Estimated by a model fitted to DFT

crystal; functional; remark; result
cubic AcH₂ (111) grown on cubic LaPt₂ (111); estimated r2SCAN+rVV10; -; work per unit area to separate the interface into two free surfaces 1.7 J m-2
cubic perovskite RbGeI₃ (110) grown on cubic BaSnO₃ (110); estimated r2SCAN+rVV10; -; work per unit area to separate the interface into two free surfaces 0.7 J m-2
ζ-Fe2N-type W₂C (101) grown on orthorhombic SrSi₆N₈ (110); estimated r2SCAN+rVV10; this method failed a lab check: work of separation; work per unit area to separate the interface into two free surfaces 3.8 J m-2
rhombohedral PdCoO₂ (01-15) grown on cubic BaMoO₃ (110); estimated r2SCAN+rVV10; -; work per unit area to separate the interface into two free surfaces 1.5 J m-2
cubic RuAl (111) grown on fcc Cu (100); estimated r2SCAN+rVV10; -; work per unit area to separate the interface into two free surfaces 3.6 J m-2
orthorhombic CuTe (001) grown on CuAu-type NbIr (101); estimated r2SCAN+rVV10; -; work per unit area to separate the interface into two free surfaces 1.4 J m-2
hexagonal MgB₂ (0001) grown on rhombohedral Ni₃C (10-14); estimated r2SCAN+rVV10; -; work per unit area to separate the interface into two free surfaces 4.6 J m-2
orthorhombic K₂SO₄ (100) grown on cubic GaN (111)A; estimated r2SCAN+rVV10; -; work per unit area to separate the interface into two free surfaces 0.3 J m-2
F-43m BeS(110) on Fm-3m HfO2(110); estimated r2SCAN+rVV10; -; work per unit area to separate the interface into two free surfaces 1.9 J m-2
Pnnm NiSb2(010) on R-3c Ga2O3(01-12); estimated r2SCAN+rVV10; this method failed a lab check: work of separation; work per unit area to separate the interface into two free surfaces 0.7 J m-2
orthorhombic SiSe₂ (110) grown on B1 MgO (100); estimated r2SCAN+rVV10; -; work per unit area to separate the interface into two free surfaces 0.2 J m-2
rhombohedral PtTe (0001) grown on orthorhombic NiSi (001); estimated r2SCAN+rVV10; -; work per unit area to separate the interface into two free surfaces 1.2 J m-2
body-centered cubic Nb (110) grown on orthorhombic Ca₂SiO₄ (010); estimated r2SCAN+rVV10; this method failed a lab check: work of separation; work per unit area to separate the interface into two free surfaces 1.2 J m-2
orthorhombic Ta₅B₆ (010) grown on tetragonal TiH₂ (101); estimated r2SCAN+rVV10; -; work per unit area to separate the interface into two free surfaces 3.5 J m-2
Ru (0001)/CrB-type YSi (111) interface; estimated r2SCAN+rVV10; this method has passed no lab check, and failed one on pairs that react; reversible work per unit area to separate the interface into two free surfaces 3.6 J m-2
hexagonal Ru (10-10) grown on trigonal Te (10-10); estimated r2SCAN+rVV10; this method failed a lab check: work of separation; work per unit area to separate the interface into two free surfaces 2.8 J m-2
tetragonal MoSi₂ (001) grown on scheelite-type CaZnF₄ (001); estimated r2SCAN+rVV10; this method failed a lab check: work of separation; work per unit area to separate the interface into two free surfaces 0.7 J m-2
Pm-3m MgAg(111) on R-3m Bi2Se3(0001); estimated r2SCAN+rVV10; this method failed a lab check: work of separation; work per unit area to separate the interface into two free surfaces 1.3 J m-2
β-Co (100) grown on cubic CoSi (100); estimated r2SCAN+rVV10; -; work per unit area to separate the interface into two free surfaces 3.8 J m-2
trigonal NiTe₂ (0001) grown on rhombohedral NaErS₂ (10-11); estimated r2SCAN+rVV10; this method failed a lab check: work of separation; work per unit area to separate the interface into two free surfaces 0.4 J m-2
half-Heusler YPtSb (100) grown on tetragonal CsN₃ (101); estimated r2SCAN+rVV10; -; work per unit area to separate the interface into two free surfaces 0.8 J m-2
orthorhombic FeAl₃Si₂ (001) grown on cubic PdCu₃ (100); estimated r2SCAN+rVV10; -; work per unit area to separate the interface into two free surfaces 3.8 J m-2
P63/m Nb3Se4(10-10) on R3m InSe(0001); estimated r2SCAN+rVV10; this method failed a lab check: work of separation; work per unit area to separate the interface into two free surfaces 0.6 J m-2
Pt(001) on MoN(10−11) (δ-MoN structure); estimated r2SCAN+rVV10; this method has passed no lab check, and failed one on pairs that react; reversible work per unit area to separate the interface into two free surfaces 3.7 J m-2